ML-r2SCAN+rVV10 predicts that scandium monoselenide [P-3m1] has a v_t of 2.84 km/s.
ML-r2SCAN predicts that Ga4As2O9 [Pbam] has a v_t of 3.31 km/s.
ML-r2SCAN+rVV10 predicts that Ti2GeH2RuS9 [P1] has a v_t of 2.33 km/s.
ML-r2SCAN gives Sc6Ti2N [I222] a v_t of 3.39 km/s.